formula; symmetry; theory; real part of the dielectric function at 633 nm
SnPbTa2Zr2C3; P3m1; ML-r²SCAN; -2.0
HfRe2; Cmcm; ML-r²SCAN; 0.7
SeRhZn4; F-43m; ML-r²SCAN; 9.8
Cu2NiGeP4; P21/c; ML-r²SCAN+rVV10; 4.4
Pt3GaZn17Mg4; P3m1; ML-r²SCAN; -18.4
AlZrAu2La; P4/nmm; ML-r²SCAN; -2.0
Al2Mg4Sr; R-3m; ML-r²SCAN; -10.1
Ca4SiHf2; Cmcm; ML-r²SCAN; -1.8